Approximate values from a learned model for real and hypothetical materials (not calculations):

[ML-DFT-r2SCAN] monoclinic AgCd₂LiCsF₇ [P2/c, monoclinic]: hole mass = 9.4 m_e